Throughout this document, values are a machine-learned model's estimates of what the named functional would produce, not calculations or measurements. Some random noise has been added.

Using ML-r2SCAN, we find that the separation energy per unit area (after relaxation, impurity kept on the side that minimizes the energy) for the W(110)-on-ZrO2(101) (tetragonal zirconia structure) interface carrying N at a dose of 1.3e15 cm^-2 (remark: not checked against measurements) is about 0.6 J/m².
For one Mo atom in an interstitial position trapped at a single Zn vacancy in ZnO (P63mc), the binding energy (cost of moving the two defects far apart, all species neutral) at the ML-HSE06 level of theory is about 7.6 eV.
The segregation energy (minimum dopant energy over interface sites minus its energy within the semiconductor) for Ga at a site normally held by Si at an interface site in the IrO2/Si(110) stack (remark: an idealized interface), according to ML-r2SCAN, is -0.3 eV.
Method: ML-r2SCAN; property: interfacial dopant segregation energy; structure: YIn3 on Si(001) with the Mo_i defect at the interface (remark: an idealized interface); value: -2.17 eV.
When the Ta(110)/C-ended antiperovskite-type Ti3AlC(111) interface after the addition of O at 9.5 atoms per nm² (remark: this method has passed no lab check, and failed one on pairs that react) is treated with ML-r2SCAN+rVV10, the work of separation (relaxed, with the impurity staying on whichever surface gives the lower energy) is 3.7 J/m2.
Turning to SnO2 (P42/mnm) with one Te atom in place of a host O atom sitting right next to interstitial B, the ML-HSE06 defect-pair binding energy (all species neutral, positive for attraction) amounts to -0.27 eV.
Density functional theory with ML-HSE06 puts the complex binding energy (sum of the two neutral formation energies minus that of the neutral pair) for the 1NN complex of a single Be atom replacing Cu with interstitial Zn in Cu2O at 1.8 eV.
If ML-r2SCAN is used for a single As atom replacing Si where LaZn meets Si(001) (remark: an idealized interface), the resulting segregation energy (energy change on moving the dopant from inside the semiconductor to its most stable interface site) is about -1.18 eV.
For the segregation energy (energy change on moving the dopant from inside the semiconductor to its most stable interface site) of the amorphous Ti0.6Zn0.4O1.6/SiGe(001) interface with an extra Pd atom between lattice sites (remark: an idealized interface; a learned potential made the glass), ML-r2SCAN yields -0.8 eV.
